| Compound | Space group | System | Method | Remark | Result |
|---|---|---|---|---|---|
| Gd2SbTe2S | P-3m1 | - | ML-HSE | - | predicted band-gap energy 0.0 eV |
| Co₂Si/6H-SiC(0001̄) metal-semiconductor junction | - | - | ML-r2SCAN with HSE06 band edges | this method failed a lab check | n-type barrier height 1.2 eV |
| Ba₂₁TlGeC₁₄Bi₁₃ | R3m, No. 160 | - | ML-r²SCAN | - | bulk modulus B0 30 GPa |
| Y₄Pd₃Pt | Pm, No. 6 | - | ML-r²SCAN | - | Drude plasma energy ħΩ_p 3.7 eV |
| interface between Bi(0001) and LaScO₃(010) | - | - | ML-r2SCAN+rVV10 with HSE06 band edges | - | n-type barrier height 2.9 eV |
| CsHg₆Te₈ | Immm, No. 71 | (010) face | ML-r2SCAN+rVV10 | - | electron work function 4.8 eV |
| TlSr₂InSb₂O₁₀ | P1̄, No. 2 | - | ML-r²SCAN | - | shear modulus G 54 GPa |
| Rb₄LiF₅ | Immm, No. 71 | (010) face | ML-r²SCAN | - | IP 5.7 eV |
| Al₀.₁₈₇₅Ga₀.₈₁₂₅P/In₀.₉₃₇₅Al₀.₀₆₂₅As₀.₈₁₂₅Sb₀.₁₈₇₅ heterojunction, pseudomorphic on GaSb(001) | - | - | ML-HSE06 + SOC | this method failed a lab check | Ec(In₀.₉₃₇₅Al₀.₀₆₂₅As₀.₈₁₂₅Sb₀.₁₈₇₅) - Ec(Al₀.₁₈₇₅Ga₀.₈₁₂₅P) -0.3 eV |
| Li₃Al₇Si₄C₁₀ | P1̄, No. 2 | - | ML-r²SCAN | - | ε∞ 6.6 |
| MgSiO₃ | C2/m, No. 12 | - | ML-r²SCAN | - | ε∞ 2.8 |
| Mg₂FeAl₃O₈ | R3̄m, No. 166 | T/K = 300 | ML-r²SCAN | - | kL (no isotope scattering) 28 W m-1 K-1 |